Properties predicted by machine learning for materials that may not exist.

| Compound | Theory | Remark | Electron barrier [eV] |
|---|---|---|---|
| Hf₂Pd/3C-SiC(110) interface | ML-r²SCAN with HSE06 band edges | this method failed a lab check | 0.36 |
| VNi₂Ga/F-terminated diamond(110) interface | ML-r²SCAN with HSE06 band edges | this method failed a lab check | 0.81 |
| NbO/ZnTe(001) interface | ML-r²SCAN with HSE06 band edges | this method failed a lab check | 1.44 |
| Zr₅Ge₃/AlGaN₂(0001) interface | ML-r²SCAN with HSE06 band edges | this method failed a lab check | 0.90 |
| CaBi₂/4H-SiC(0001̄) interface | ML-r²SCAN with HSE06 band edges | this method failed a lab check | 2.29 |
| Nb₃Te/diamond(110) interface | ML-r²SCAN with HSE06 band edges | this method failed a lab check | 4.38 |
| ScPd/Si(110) interface, with Au segregated at the interface | ML-r²SCAN with HSE06 band edges | this method failed a lab check | 0.41 |
| YPd₃/O-terminated diamond(111) interface | ML-r²SCAN with HSE06 band edges | this method failed a lab check | 4.31 |
| ScSn2 on AlN(0001) | ML-r²SCAN with HSE06 band edges | this method failed a lab check | 2.41 |
| AgZn on ZnSe(001) | ML-r²SCAN with HSE06 band edges | this method failed a lab check | 1.04 |
| Co/SiGe(100) interface | ML-r²SCAN with HSE06 band edges | this method failed a lab check | 0.71 |
| Hf₂Au/InAs(100) interface | ML-r²SCAN with HSE06 band edges | this method failed a lab check | -0.48 |
| CuAl2 on β-Ga2O3(001) | ML-r²SCAN with HSE06 band edges | this method failed a lab check | -0.13 |
| CaAg/SiGe(110) interface | ML-r²SCAN with HSE06 band edges | this method failed a lab check | 0.67 |
| Ti₃Ir/Si(111) interface, with Pd segregated at the interface | ML-r²SCAN with HSE06 band edges | this method failed a lab check | 0.37 |
| TiPt₈/Ge(110) interface | ML-r²SCAN with HSE06 band edges | this method failed a lab check | 0.63 |
| NiGe/3C-SiC(100) interface | ML-r²SCAN with HSE06 band edges | this method failed a lab check | 0.64 |
| MoIr3 on AlGaSb2(001) | ML-r²SCAN with HSE06 band edges | this method failed a lab check | 0.54 |
| Hf₂Si/CdSe(101̄0) interface | ML-r²SCAN with HSE06 band edges | this method failed a lab check | -0.26 |
| TiSi/6H-SiC(0001) interface | ML-r²SCAN with HSE06 band edges | this method failed a lab check | 0.91 |
| Pd₃P/GaN(0001̄) interface | ML-r²SCAN with HSE06 band edges | this method failed a lab check | 1.61 |
| V3Rh on ZnO(0001) | ML-r²SCAN with HSE06 band edges | this method failed a lab check | -0.72 |
| Ni3Ge on BP(110) | ML-r²SCAN with HSE06 band edges | this method failed a lab check | 1.31 |
| Mo₃Si/Ga₂AsSb(001) interface | ML-r²SCAN with HSE06 band edges | this method failed a lab check | 0.14 |